Within ML-HSE06, KOsBeH7 (C2) is found to have an estimated band gap of 4.71 eV. Within ML-HSE06, Ta4MoSe9S (R3m) is found to have an estimated band gap of 0.00 eV.